Machine-learning estimates for real and hypothetical materials (not simulated directly).

CrNiO7P2 (10-2) surface (space group P-1, triclinic), from the bulk band edges / ML-HSE / IP 6.41 eV
Ca4HoO(BO3)3 (space group P-1), (-144) surface, from the bulk band edges / ML-r²SCAN (remark: 4f levels left out) / IP 5.79 eV
BO8SiTaZr (001) surface (space group Pc, monoclinic), from the bulk band edges / ML-HSE / IP 9.33 eV
MoN3Sc (021) surface (space group C2/c, monoclinic), from the bulk band edges / ML-HSE / IP 6.61 eV
Tl2Hg3S4 (space group C2/c), (010) surface, from the bulk band edges / ML-r2SCAN+rVV10 / IP 5.58 eV
Ge2N2O (010) surface (space group Cmc21, orthorhombic), from the bulk band edges / ML-HSE / IP 8.31 eV
AlP2RbS7 (110) surface (space group P21/c, monoclinic), from the bulk band edges / ML-HSE / IP 6.58 eV
C2HfO6 (100) surface (space group P21/c, monoclinic), from the bulk band edges / ML-HSE / IP 9.67 eV
Fe2Li15Mn2O12 (110) surface (space group P1, triclinic), from the bulk band edges / ML-r2SCAN+U / IP 2.86 eV
La2O10VY3 (20-25) surface (space group R-3m, rhombohedral), from the bulk band edges / ML-HSE / IP 6.49 eV
GePdTi (210) surface (space group F-43m, cubic), from the bulk band edges / ML-r²SCAN / IP 4.52 eV
GaN3Sr3 (10-10) surface (space group P63/m, hexagonal), from the bulk band edges / ML-HSE / IP 3.40 eV
Ba2CaSb2 (10-12) surface (space group P-3m1, trigonal), from the bulk band edges / ML-r²SCAN / IP 3.10 eV
BaN2Ti (010) surface (space group P21/c, monoclinic), from the bulk band edges / ML-HSE / IP 2.93 eV
K2MnS2 (space group Immm), (011) surface, from the bulk band edges / ML-r2SCAN+rVV10 / IP 3.29 eV
K2MnF6 (space group P63mc), (11-20) surface, from the bulk band edges / ML-HSE / IP 10.35 eV
C13H17BrO3 (001) surface (space group P21, monoclinic), from the bulk band edges / ML-r²SCAN / IP 5.53 eV
CuO4W (001) surface (space group P-1, triclinic), from the bulk band edges / ML-HSE / IP 8.62 eV
Ba5P6Si2 (110) surface (space group Pbam, orthorhombic), from the bulk band edges / ML-r2SCAN+rVV10 / IP 1.96 eV
O2SeSr2TeZn2 (11-20) surface (space group P3m1, trigonal), from the bulk band edges / ML-HSE / IP 4.48 eV
FeO4Os (111) surface (space group P21212, orthorhombic), from the bulk band edges / ML-HSE / IP 6.86 eV
high-pressure O3U (010) surface, from the bulk band edges / ML-r²SCAN / IP 7.77 eV
B12CdH12 (001) surface (space group Cc, monoclinic), from the bulk band edges / ML-HSE / IP 7.53 eV
Ba2Sn (100) surface (space group Pnma, orthorhombic), from the bulk band edges / ML-r²SCAN / IP 1.93 eV
B2BaO3Rb2S6Zr (01-1) surface (space group P-1, triclinic), from the bulk band edges / ML-HSE / IP 5.08 eV
GaINa2O6 (2-1-13) surface (space group R3, rhombohedral), from the bulk band edges / ML-HSE / IP 8.04 eV
AlAs4In3 (100) surface (space group P-43m, cubic), from the bulk band edges / ML-HSE / IP 5.00 eV
AuO4P (021) surface (space group C2/c, monoclinic), from the bulk band edges / ML-r²SCAN / IP 8.18 eV
AgMg4S6Sc (012) surface (space group Fddd, orthorhombic), from the bulk band edges / ML-r²SCAN / IP 5.20 eV
CaO4Sr2 (110) surface (space group I41/a, tetragonal), from the bulk band edges / ML-HSE / IP 4.65 eV
Ag6Cl14CrN2S6Sc8 (30-1) surface (space group P2, monoclinic), from the bulk band edges / ML-r²SCAN / IP 5.00 eV
CHNaN2 (space group P212121), (001) surface, from the bulk band edges / ML-HSE / IP 6.13 eV